These calculated values have been blurred a little, so none is exact.

The table lists the approximate HSE06 + spin-orbit coupling hole barrier from the first layer into the second for the Hg0.0625Zn0.9375S0.5Te0.5/Mg0.875Hg0.125S interface (substrate: GaAs(001)) as about 1.7 eV.
Turning to the β-Al0.75In0.5Ga0.75O3/β-In0.25Al0.75GaO3 interface (substrate: β-Al0.75In0.5Ga0.75O3(−201)) (remark: this method failed a lab check: barrier for holes), the approximate dielectric-dependent hybrid + spin-orbit coupling hole barrier from the first layer into the second amounts to 0.27 eV.
For the hole barrier from the first layer into the second of the In0.9375Ga0.0625As0.6875Sb0.3125/Al0.875In0.125Sb interface (substrate: InAs0.5625Sb0.4375(001)) (remark: a layer has next to no gap), approximate HSE06 + spin-orbit coupling yields -0.2 eV.
System: GaSb/In0.75Ga0.25As on Al0.3125Ga0.6875Sb(001); functional: approximate HSE06 + spin-orbit coupling; hole barrier from the first layer into the second: about 0.4 eV.
Entry for InP/In0.375Al0.625As0.6875P0.3125 on InP(001): approximate HSE06 + spin-orbit coupling hole barrier from the first layer into the second = -0.1 eV.
For a system consisting of the Pb0.5Sr0.5SnO3/SrTi0.5Sn0.5O3 interface (substrate: Sr0.5Pb0.5SnO3(001)), the approximate dielectric-dependent hybrid + spin-orbit coupling hole barrier from the first layer into the second is 0.60 eV.
Within the approximate HSE06 + spin-orbit coupling approximation, the hole barrier from the first layer into the second for the AlSb0.0625As0.9375/Ga0.9375Al0.0625As interface (substrate: Al0.0625Ga0.9375As(001)) takes the value about -0.23 eV.
In approximate HSE06 + spin-orbit coupling, the hole barrier from the first layer into the second associated with the AlAs/Ga0.5In0.5As interface (substrate: AlAs(001)) is about -0.7 eV.
This section concerns β-Ga2O3/β-Al1.25In0.5Ga0.25O3 on β-Al0.5Ga1.5O3(010) (remark: this method failed a lab check: barrier for holes), whose hole barrier from the first layer into the second in approximate dielectric-dependent hybrid + spin-orbit coupling is 0.13 eV.
According to approximate HSE06 + spin-orbit coupling, the hole barrier from the first layer into the second for Si0.875Ge0.125/Si0.1875Ge0.8125 on Si(001) equals -0.75 eV.
Estimated hole barrier from the first layer into the second for the Ga0.5625Al0.4375Sb/Al0.25In0.75As interface (substrate: InAs(001)) (approximate HSE06 + spin-orbit coupling): 0.5 eV.
For the Ge0.59375Si0.40625/Ge0.875Si0.125 interface (substrate: Ge(001)), approximate HSE06 + spin-orbit coupling gives the hole barrier from the first layer into the second as 0.11 eV.
The approximate HSE06 + spin-orbit coupling result for the hole barrier from the first layer into the second of the InAs/AlSb0.75As0.25 interface (substrate: AlAs0.25Sb0.75(001)) is about -0.07 eV.
Approximate HSE06 + spin-orbit coupling predicts the hole barrier from the first layer into the second for the Ga0.8125In0.1875As/In0.1875Ga0.8125As0.875Sb0.125 interface (substrate: In0.1875Ga0.8125As(001)) to be -0.25 eV.
Within the approximate HSE06 + spin-orbit coupling approximation, the hole barrier from the first layer into the second for the In0.3125Ga0.6875P0.875Sb0.125/GaP0.25As0.75 interface (substrate: In0.3125Al0.6875P(001)) takes the value about 0.13 eV.
The hole barrier from the first layer into the second for ZnS0.3125Te0.6875/InAs0.125P0.875 on InP(110), according to approximate HSE06 + spin-orbit coupling, is about 0.05 eV.
For In0.375Ga0.625As0.375P0.625/GaAs on GaAs(110), approximate HSE06 + spin-orbit coupling gives the hole barrier from the first layer into the second as about -0.51 eV.
For the In0.3125Al0.1875Ga0.5Sb/In0.1875Al0.8125As0.125Sb0.875 interface (substrate: GaSb(001)), the hole barrier from the first layer into the second at the approximate HSE06 + spin-orbit coupling level of theory is 0.42 eV.
